Properties predicted by machine learning for materials that may not exist (not calculations)

[ML-GGA-PBEsol] Zr3Cr2Ga6 in Pmmn, No. 59, (001) face: surface energy γ = 1.9 J m⁻²
[ML-r²SCAN] ScIn5(FeO3)6 in P-3, No. 147, neutral O vacancy, O-rich limit: E_form = 4.0 eV
[ML-r²SCAN] ZrF4 in P21/c, No. 14: incompressibility = 95 GPa
[ML-r2SCANh] Be2ZrSiAs4 in I-4, No. 82: optical dielectric constant = 11